Estimates for ideal, clean interfaces

InGaSb$_{2}$(001) (P$\bar{4}$m2) [zincblende (100)] with an Au(100) (Fm$\bar{3}$m) overlayer
functional: surrogate r2SCAN+rVV10
remark: this method failed a lab check: work of separation
work of separation: 1.45 J/m²

SrSn(010) (Cmcm) with a Zr$_{3}$O(0001) (R$\bar{3}$c) overlayer
functional: surrogate r2SCAN+rVV10
work of separation: 1.43 J/m²

Li$_{2}$Se(110) (Fm$\bar{3}$m) with a TaO$_{2}$(110) (P4$_{2}$/mnm) overlayer
functional: surrogate r2SCAN+rVV10
remark: this method failed a lab check: work of separation
work of separation: 0.81 J/m²

Ba$_{2}$In$_{2}$O$_{5}$(100) (Ima2) with a KPrS$_{2}$(10$\bar{1}$4) (R$\bar{3}$m) overlayer
functional: surrogate r2SCAN+rVV10
work of separation: 1.08 J/m²